Estimated by a model fitted to DFT

Calculations on cubic ScAs (100) grown on cubic LiBr (100) with ML-predicted r2SCAN+rVV10 (remark: this method failed a lab check: work of separation) yield a work of separation of 0.8 J m⁻².
Calculations on AuCu3-type TmIn₃ (110) grown on rhombohedral KErTe₂ (10-14) with ML-predicted r2SCAN+rVV10 (remark: this method failed a lab check: work of separation) yield a work of separation of 0.9 J m⁻².
With ML-predicted r2SCAN+rVV10, we obtain for hexagonal LaGa₂ (10-12) grown on fcc Au (110) a work of separation of 2.8 J m⁻².
With ML-predicted r2SCAN+rVV10, we obtain for Cmm2 V2MoO8(010) on C2/m Y2Si2O7(010) a work of separation of 1.1 J m⁻².